Machine-learning estimates, not calculations

[ML-predicted HSE] monoclinic zirconia, hydrogen-rhenium pair (Hᵢ–Re_Zr): E_bind (positive means attraction) for Re_Zr⁺³ + Hᵢ⁺¹ -> (Re_Zr-Hᵢ)⁺⁴ = -0.3 eV